About these data: all values are estimated by a machine-learned model of the named method and are neither calculated nor measured. Some random noise has been added.

For reference, the ML-estimated HSE06 E$_{b}$ (isolated defects minus complex) for neutral defects for the silicon-chlorine pair (Si$_\text{Al}$–Cl$_\text{O}$) in θ-aluminum(III) oxide (C2/m, no. 12) is about -0.1 eV.
For one zinc atom in an interstitial position at the interface that SiGe(110) forms with V5Si3 (remark: an idealized interface), the dopant segregation energy (best interface site relative to the semiconductor interior, negative if the interface is preferred) expected from ML-estimated r²SCAN is -2.95 eV.
Within the ML-estimated HSE06 approximation, the binding energy of the complex for neutral defects (isolated defects minus complex) for substitutional Pd on the Ge site paired with substitutional Sc on the Si site in zinc-blende Si0.5Ge0.5 (modeled as an ordered alloy) takes the value about 1.4 eV.
Based on ML-estimated r²SCAN, the segregation energy per atom (most stable interface position minus a position inside the semiconductor) for bismuth at a site normally held by Si at the buried interface of Er (hcp)-covered Si(111) (remark: an idealized interface) is estimated at about -0.6 eV.
With exchange and correlation described by ML-estimated HSE06, the binding energy (positive if they attract) (between neutral defects) for a defect pair of substitutional antimony and an interstitial palladium atom in diamond cubic elemental silicon is about 0.5 eV.
Checked the ML-estimated r²SCAN best-site segregation energy (interface minus semiconductor interior) for the LaRh3/Si(111) interface with a single indium atom replacing Si (remark: an idealized interface) and got -1.6 eV.
For reference, the ML-estimated r²SCAN work of separation (relaxed separated slabs minus the joined interface, per unit area, with the impurity on its preferred side) for an interface holding 6.4e14 atoms/cm² of hydrogen between Sb(0001) and tugarinovite-structured WO2(111) (remark: not checked against measurements) is about 0.1 J m-2.
Here the pairing energy (neutral defects, positive if bound) for Mn_Sc–P_Sc in C-type Sc2O3 is given by ML-estimated HSE06 as 0.56 eV.
The ML-estimated HSE06 result for the total binding energy of the vacancy-dopant cluster GeSeV in diamond cubic Si (Fd-3m) (remark: all defects neutral) is 3.5 eV.
The work of separation that ML-estimated r²SCAN assigns to Ni(001) on X2 oxyorthosilicate-structured Y2SiO5(-111) with 13.2 atoms of oxygen per square nanometre where the two meet (remark: not checked against measurements) is 0.62 J m-2.
Property: trap binding energy (last interstitial only, all species neutral, positive if trapped); system: the defect in diamond cubic silicon made by adding one chlorine atom in an interstitial position to the vacancy-dopant cluster Ge3V; ML-estimated HSE06 value: about 3.4 eV.
We report the ML-estimated r²SCAN segregation energy per atom (most stable interface position minus a position inside the semiconductor) for gallium substituting for Si at the plane of contact between amorphous Hf0.7Ga0.3O1.85 and SiGe3(001) (remark: an idealized interface; a learned potential made the glass) as about 0.0 eV.
We report the ML-estimated HSE06 binding energy (positive if they attract) (between neutral defects) for the Cu–Zr complex (Cu(Si)–Zr(Si)) in zinc-blende SiGe (F4̄3m, compositionally ordered alloy) as 0.7 eV.
We report the ML-estimated HSE06 binding energy of the complex (isolated defects minus complex) for neutral pair from neutral constituents for the complex formed by Cr substituting for Si and O substituting for Ge in zincblende SiGe (an ordered alloy) as 2.20 eV.
This section concerns W(110) bonded to cubic perovskite-structured SrMoO3(110) with 5.6 carbon atoms per square nanometre in between (remark: this method has passed no lab check, and failed one on pairs that react), whose relaxed separation work in ML-estimated r²SCAN+rVV10 is 2.7 J m-2.
Note on interstitial Co next to interstitial N in HfZrO4 (Pc, an ordered alloy): binding energy (positive if they attract) (between neutral defects) with ML-estimated HSE06 is 4.6 eV.
For interstitial H next to interstitial Nb in theta-Al2O3 (C2/m), the binding energy (positive if they attract) (between neutral defects) at the ML-estimated HSE06 level of theory is 1.8 eV.
